ML-DFT (r2SCAN) gives a dilute Ba solute in beryllium (space group P6₃/mmc, #194) a solution energy E_sol (elemental solute reference) of 6.63 eV.